compound & theory & remark & p-type SBH [eV] \\
\hline
cubic LiH (100) contacted by orthorhombic Pd$_2$B (010) & ML-r2SCAN+rVV10 with HSE06 band edges & this method failed a lab check & 2.37 \\